the interface of Al0.3125Ga0.6875As0.6875Sb0.3125 with In0.25Ga0.75P, pseudomorphic on In0.875Al0.125P(001) was studied in ML-HSE06 + SOC (remark: this method failed a lab check), where its valence band offset ΔEv (positive if lower in In0.25Ga0.75P) equals 0.4 eV.
the interface of In0.0625Al0.75Ga0.1875N with In0.1875Al0.8125N, pseudomorphic on GaN(0001) was studied in ML-HSE06 + SOC (remark: this method failed a lab check), where its valence band offset ΔEv (positive if lower in In0.1875Al0.8125N) equals -0.1 eV.
the interface of ZnSe with In0.1875Al0.5625Ga0.25As, pseudomorphic on GaAs(001) was studied in ML-HSE06 + SOC (remark: this method failed a lab check), where its valence band offset ΔEv (positive if lower in In0.1875Al0.5625Ga0.25As) equals -0.7 eV.
In0.625Ga0.375Sb/InAs on GaSb(001) was studied in ML-HSE06 + SOC (remark: this method failed a lab check), where its valence band offset ΔEv (positive if lower in InAs) equals 0.8 eV.
the interface of Hg0.3125Mg0.6875S with Zn0.375Mg0.625S0.1875Se0.8125, pseudomorphic on GaAs(001) was studied in ML-HSE06 + SOC (remark: this method failed a lab check), where its valence band offset ΔEv (positive if lower in Zn0.375Mg0.625S0.1875Se0.8125) equals -0.3 eV.
Within ML-HSE06 + SOC, the interface of AlAs0.3125P0.6875 with In0.875Al0.125As0.75P0.25, pseudomorphic on GaAs(001) (remark: this method failed a lab check) is found to have a valence band offset ΔEv (positive if lower in In0.875Al0.125As0.75P0.25) of -0.9 eV.
Within ML-HSE06 + SOC, the interface of In0.375Al0.625P0.9375Sb0.0625 with In0.125Al0.1875Ga0.6875As, pseudomorphic on In0.3125Al0.25Ga0.4375As(110) (remark: this method failed a lab check) is found to have a valence band offset ΔEv (positive if lower in In0.125Al0.1875Ga0.6875As) of -0.4 eV.
Within ML-HSE06 + SOC, the interface of AlN with In0.125Al0.5Ga0.375N, pseudomorphic on In0.0625Al0.6875Ga0.25N(0001) (remark: this method failed a lab check) is found to have a valence band offset ΔEv (positive if lower in In0.125Al0.5Ga0.375N) of -0.5 eV.